However they are worded, all statements below give machine-learned estimates of the named method's results, not calculations or measurements. Some random noise has been added.

The binding energy (positive if bound) for neutral pair from neutral constituents that estimated HSE06 assigns to the fluorine-cadmium pair (FO–CdSc) in C-type scandium oxide is 5.2 eV.
At the estimated HSE06 level, the pair binding energy for neutral pair from neutral constituents (isolated defects minus complex) for the (Si(O) + Cu(i)) complex in hafnium zirconate (Pc, no. 7, ordered alloy structure) is 2.59 eV.
Next is interstitial F at the buried interface of amorphous HfTiO₄-covered Si (100) (remark: an idealized interface; a learned potential made the glass), where estimated r²SCAN puts the segregation energy (dopant energy at the best interface site minus that inside the semiconductor) at about -1.0 eV.
We report the estimated HSE06 pair binding energy (positive if bound) for neutral pair from neutral constituents for the Hf_Si–Sb_Si center in zinc-blende SiGe (F-43m, modeled as an ordered alloy) as 0.76 eV.
Note on Sb (0001) bonded to CoSi₂ (110) (fluorite structure) with 13.4 atoms of O per square nanometre in between (remark: this method has passed no lab check, and failed one on pairs that react): relaxed separation work (lower of the values for leaving the impurity on the film or on the substrate) with estimated r2SCAN+rVV10 is 0.51 J/m2.
The estimated r²SCAN data give the minimum segregation energy (interface minus semiconductor interior, at the most favourable site) for the Cu interstitial at an interface site in the Nb₃Sn/Si (110) stack (remark: an idealized interface) as about -2.11 eV.
What does estimated HSE06 give for the neutral binding energy (referenced to the two isolated neutral defects, positive if pairing is favoured) of a complex of a single Ti adatom and C on the W sublattice at nearest-neighbour separation in ML WS₂? 5.7 eV.
For a system consisting of an interface between HfSn and Ge (100) containing a single Ta interstitial (remark: an idealized interface), the estimated r²SCAN dopant segregation energy (positive if the dopant prefers the semiconductor interior to every interface site) is -3.4 eV.
Using estimated HSE06, we find that the pairing energy (positive means attraction) for neutral defects for a substitutional P atom next to Au at an interstitial site in Ge is 0.7 eV.
